Approximate values: calculated results with some random noise added.

What does approximate r²SCAN+rVV10 with HSE06 band edges give for the conduction band offset (InOBr relative to ZnPS3) of a vertical InOBr/ZnPS3 heterostructure of monolayers? about -1.12 eV.
In this work, the change in electron Schottky barrier height for substitutional B on Si site 10 (5 Ti, 2 Ge and 2 Si neighbors) in the amorphous Ti0.33(Si,Ge)0.67 contact layer on Si0.5Ge0.5 (sample 3) at the approximate HSE06 with spin–orbit coupling level is about -0.01 eV.
For silicon-vacancy-assisted migration of silicon-site oxygen in Si (q=-1, unpaired electrons: 1) (remark: The program warned of excitonic_instability at the lowest form or on the highest hop, so an electronic state may not be the lowest; In HSE06 the form with 3 unpaired electrons is 0.09 eV lower, and its own barrier is 2.28 eV), the approximate DFT (r2SCAN) energy at the top of the highest solute-atom jump is about 1.9 eV.
We consider the (Zr_Al + Ge_Al) complex in AlN, for which the approximate hybrid DFT (HSE06) (0/+2) charge transition level below the CBM is 1.43 eV.
This section concerns a V_Si center in zinc-blende SiC (remark: v_Si can rearrange into a lower defect), whose (−1/0) charge transition level below the CBM in approximate hybrid DFT (HSE06) is about 0.75 eV.
The value we adopt for the approximate hybrid DFT (HSE06) complex binding energy (neutral defects, positive = bound) of the (Ga_Si + As_Si) complex in α-quartz SiO2 (P3221) is 4.70 eV.
Approximate HSE06 with spin–orbit coupling puts the valence band offset (In0.125Al0.875As relative to AlAs0.625Sb0.375) for In0.125Al0.875As/AlAs0.625Sb0.375 on In0.875Al0.125P(001) at about -0.23 eV.
The approximate DFT (r2SCAN) functional places the upper-bound estimate of the three-dimensional migration energy barrier for copper diffusing interstitially in monoclinic HfO2 (P21/c, q=+1) at 2.77 eV.
According to approximate DFT (r2SCAN), the (−2/−1) charge transition level above the VBM for the (V_Ge + S_Ge) complex in Ge equals about 0.90 eV.
Evaluating the unrelaxed work of adhesion for Cu(111)/ML SnSe2 with approximate r²SCAN+rVV10 gives about 1.57 J m-2.
With the approximate hybrid DFT (HSE06) functional, the (−2/0) charge transition level below the CBM for the (H_i + Ca_Al) complex in alpha-Al2O3 (R-3c) works out to 2.0 eV.
In the case of a film of β′-NbRu(101) on orthorhombic MgB4(101) (remark: this method failed a lab check: work of separation), the interface separation energy from approximate r²SCAN+rVV10 is 2.71 J m-2.
For a system consisting of vanadium diffusing interstitially in rutile SnO2 (P42/mnm, q=+3, unpaired electrons: 2), the approximate DFT (r2SCAN) upper-bound estimate of the three-dimensional migration energy barrier is 1.6 eV.
